amorphous SiBZnOx (Si:B:Zn = 55:27:18) | ML-r2SCAN+rVV10 (remark: a learned potential made the glass) | formation energy -2.6 eV/atom
In0.375Ga0.625As0.4375Sb0.5625–In0.875Al0.125As heterointerface, (001) orientation, at the in-plane lattice constant of In0.3125Ga0.6875Sb | ML-HSE06 + SOC (remark: this method failed a lab check) | electron barrier from the first layer into the second -0.2 eV
Tl2In6W4O25 [P-1, triclinic] | ML-r²SCAN | electronic permittivity by r2SCAN 5.0
amorphous Hf75Si14Y11 oxide | ML-r2SCAN+rVV10 (remark: a learned potential made the glass) | Young's modulus 134 GPa
AcIr2Al5 [Immm, orthorhombic] | ML-r2SCAN+rVV10 | bulk modulus 98 GPa
YCl3 (yttrium chloride) [C2/m, monoclinic], T = 300 K | ML-r2SCAN+U+rVV10 | isotopically pure lattice thermal conductivity 1.1 W/(m K)
Tl2Ca2GeS4 [R3m, rhombohedral] | ML-r2SCAN+rVV10 | electron effective mass 0.3 m_e
Ta3B4 [Immm] | ML-r2SCAN, quasi-harmonic to first order | mean linear thermal expansion at 300 K by r2SCAN 5 10⁻⁶/K
Rh5Al2Te [Pbam, orthorhombic] | ML-r²SCAN | shear modulus 76 GPa
1L-antimonene on an Ir (110) electrode | ML-r2SCAN+rVV10 | unrelaxed work of separation 3.7 J/m²
LaAl0.75Sc0.25O3–K0.5Ag0.5NbO3 heterointerface, (001) orientation, at the in-plane lattice constant of LaAl0.5Ga0.5O3 | an ML model of a dielectric-dependent hybrid + SOC (remark: this method failed a lab check) | electron barrier from the first layer into the second -3.0 eV
1L-SnS on a Zn (0001) electrode | ML-r2SCAN+rVV10 | unrelaxed work of separation 0.5 J/m²